About these data: all values are estimated by a machine-learned model of the named method and are neither calculated nor measured. Some random noise has been added.

For the Br–As complex (BrGe–AsGe) in diamond-cubic Ge (Fd-3m), the ML-estimated HSE06 pair binding energy for neutral pair from neutral constituents (positive means attraction) is 1.29 eV.
Based on ML-estimated HSE06, the total cluster binding energy for a monovacancy with two B and one Mg substituted in its first shell in Ge (remark: all defects neutral) is estimated at about 1.59 eV.
With ML-estimated HSE06, the interstitial trapping energy (energy before capture minus energy after, neutral charge states throughout) for an extra Pt atom between lattice sites bound to a complex of one vacancy and three Be on adjoining lattice sites in diamond-cubic germanium (Fd3̄m, cubic) is 3.4 eV.
For a system consisting of the Sc$_{Si}$–Be$_{Si}$ center in zinc blende Si$_{0.5}$Ge$_{0.5}$ (modeled as an ordered alloy), the ML-estimated HSE06 complex binding energy for neutral defects (energy released on pairing) is 0.6 eV.
The short answer is that the ML-estimated HSE06 binding energy (positive if they attract) (between neutral defects) for an interstitial Zn atom complexed with a vanadium substitutional in diamond cubic elemental silicon (Fd-3m, cubic) is 1.7 eV.
Applied to the Cu-Cr pair (Cu(Ge)–Cr(Ge)) in diamond-cubic Ge, ML-estimated HSE06 gives the Eb (positive = bound) for neutral defects as about 0.05 eV.
ML-estimated HSE06 pair binding energy for neutral pair from neutral constituents (energy cost of separating the pair) for a Hf(i)-Zn(Ge) pair in zinc-blende SiGe (an ordered alloy): about 2.15 eV.
What does ML-estimated HSE06 give for the total binding energy of a dopant-vacancy complex of composition BiSiV in germanium (remark: all defects neutral)? about 1.93 eV.
At the ML-estimated HSE06 level, the E_bind (neutral pair from neutral constituents, > 0 is attractive) for the Y_Si–O_i complex in Si is 1.5 eV.
For the pairing energy for neutral defects (positive if bound) for an Au–F defect pair (Au_Ge–F_Ge) in zincblende SiGe (an ordered alloy), the ML-estimated HSE06 value is 2.1 eV.
Property: Eb (neutral defects, energy released on pairing); system: the As_Ge-Hf_i associate in zinc-blende SiGe (an ordered alloy); ML-estimated HSE06 value: about 0.7 eV.
Our ML-estimated HSE06 estimate of the interstitial detachment energy (cost of moving the added interstitial far from the cluster, all species neutral) for the Cr_i defect added to the vacancy-dopant cluster MgV in diamond cubic Si (Fd$\bar{3}$m, no. 227) is 2.2 eV.
The ML-estimated HSE06 functional places the pairing energy (positive = bound) for neutral defects for the Ca-Na pair (Ca(Si)–Naᵢ) in silicon at 2.23 eV.
Within the ML-estimated HSE06 approximation, the pair binding energy (neutral defects, isolated defects minus complex) for a complex of substitutional vanadium and interstitial H in germanium takes the value 1.5 eV.
The entry for the (Mo_{Ge} + Li_{Ge}) complex in Ge (germanium) records the ML-estimated HSE06 binding energy (positive if they attract) (between neutral defects) as 1.4 eV.
The entry for the Pd_i-F_Si associate in diamond cubic silicon (Fd-3m) records the ML-estimated HSE06 association energy (neutral defects, positive = bound) as 2.74 eV.
For the complex formed when the O interstitial joins the vacancy-dopant cluster N4V in Ge, the ML-estimated HSE06 capture energy (drop in energy on adding one neutral interstitial to the neutral cluster) is 1.64 eV.
Turning to Pt on Ge's site next to Sr on Si's site in zinc-blende SiGe (F-43m, an ordered alloy), the ML-estimated HSE06 binding energy (positive if they attract) (between neutral defects) amounts to 1.75 eV.
